Cmcm YGe3(010) on P-4m2 Si3Ge(112) [diamond structure (110)]; ML-r2SCAN+rVV10 (remark: this method failed a lab check); work per unit area to separate the interface into two free surfaces: 2.41 J m-2
GaAsSb (Sb fraction 0.9375)/Cd₀.₄₃₇₅Mg₀.₅₆₂₅S₀.₂₅Se₀.₇₅ (substrate: GaSb(001)); ML-HSE06 + spin-orbit coupling (remark: this method failed a lab check); band offset CBM(Cd₀.₄₃₇₅Mg₀.₅₆₂₅S₀.₂₅Se₀.₇₅) − CBM(GaAs₀.₀₆₂₅Sb₀.₉₃₇₅): -0.04 eV
Tc solute in Ni at 800 K; ML-r2SCAN; grain-boundary segregation free energy ΔG_seg: -0.22 eV
strontium gallate (Cc, no. 9); ML-HSE06; predicted VBM–CBM gap: 4.64 eV